Estimated by a model fitted to DFT

formula, functional, remark, interfacial work of separation [J/m2]
I4/mmm WSi2(110) on P63/mcm Hf5Ge3(10-11), ML-r2SCAN+rVV10, -, 3.46
Fd-3m LaRu2(111) on P-3m1 Ta2C(0001), ML-r2SCAN+rVV10, -, 3.29
film of Rb2P3(111) on cubic CdS(100), ML-r2SCAN+rVV10, -, 0.64
film of KHoS2(10-14) on K2S3(110), ML-r2SCAN+rVV10, -, 0.39
film of LiPd(10-11) on CdCN2(11-20), ML-r2SCAN+rVV10, this method failed a lab check: work of separation, 1.67
film of trigonal GeO2(10-11) on CuInTe2(110), ML-r2SCAN+rVV10, -, 0.74
Ti(0001) on top of TiO2-terminated BaTiO3(001), ML-r2SCAN+rVV10, this method failed a lab check: a work of adhesion's change between two substrates, 3.52
film of ErSb(100) on TiGa3(001), ML-r2SCAN+rVV10, -, 1.66
film of SrO(100) on NdSF(001), ML-r2SCAN+rVV10, -, 0.51
Im-3m Nb(100) on Im-3m W(110), ML-r2SCAN+rVV10, -, 4.92
film of NdHg(111) on CaAg(010), ML-r2SCAN+rVV10, -, 1.37
film of WSi2(001) on Mg2Ge(111), ML-r2SCAN+rVV10, this method failed a lab check: work of separation, 1.46
Fm-3m CoSi2(111) on Pnnm CuSe2(101), ML-r2SCAN+rVV10, -, 1.33
film of Cu3VSe4(100) on cubic C(100), ML-r2SCAN+rVV10, -, 1.35
film of BaBiO3(001) on Mg3Nb6O11(0001), ML-r2SCAN+rVV10, -, 2.44
F-43m TmNiSb(110) on Ibam SiSe2(010), ML-r2SCAN+rVV10, -, 0.85
Pm-3m TiRe(111) on Fm-3m Yb(100), ML-r2SCAN+rVV10, -, 2.97
P63/mmc Sr(10-10) on Pmmn Cu3Ge(001), ML-r2SCAN+rVV10, -, 1.85
Fm-3m HfC(100) on Fm-3m NiSi2(111), ML-r2SCAN+rVV10, -, 2.45
film of BeF2(10-11) on GaAs(110), ML-r2SCAN+rVV10, -, 0.28
film of ZrTe3(10-1) on TiIr3(110), ML-r2SCAN+rVV10, -, 3.01
film of Zr5Si3(0001) on PrH2(111), ML-r2SCAN+rVV10, -, 2.01
Cmcm Zr3AlN(021) on Fm-3m Ca(111), ML-r2SCAN+rVV10, -, 1.98
film of LuVO4(100) on KO(110), ML-r2SCAN+rVV10, -, 1.08
Fd-3m NdPt2(110) on P4/nmm BiOF(001), ML-r2SCAN+rVV10, this method failed a lab check: work of separation, 1.35
Pm-3m SrHg(100) on I4mm BaSrTi2O6(110) [perovskite (100)], ML-r2SCAN+rVV10, this method failed a lab check: work of separation, 2.75
P21/c Bi2O3(10-1) on Fd-3m Si(110), ML-r2SCAN+rVV10, -, 0.88
film of HgIn(10-14) on NbC(100), ML-r2SCAN+rVV10, -, 1.12
film of HfH2(101) on Cu3Al(001), ML-r2SCAN+rVV10, -, 2.46
Pnma SrCaSi(100) on Pm-3m BaZrO3(100), ML-r2SCAN+rVV10, -, 1.6
film of Hf2S(10-12) on HfC(100), ML-r2SCAN+rVV10, -, 3.21
film of Ba3SnO(110) on Ca2AsI(10-14), ML-r2SCAN+rVV10, this method failed a lab check: work of separation, 0.52